Pb (111)/β-silicon nitride-type Si₃N₄ (0001) stack | ML-r2SCAN+rVV10 (remark: this method failed a lab check) | work of separation 0.71 J/m2
Pt3Sn(111) on Pd2Si(0001) (Fe2P structure) | ML-r2SCAN+rVV10 (remark: this method failed a lab check) | work of separation 2.93 J/m2
Li (110)/Mg-terminated MgB₂ (0001) stack | ML-r2SCAN+rVV10 (remark: this method failed a lab check) | work of separation 1.48 J/m2
Ir (111)/MgTiO₃ (0001) stack | ML-r2SCAN+rVV10 (remark: this method failed a lab check) | work of separation 0.83 J/m2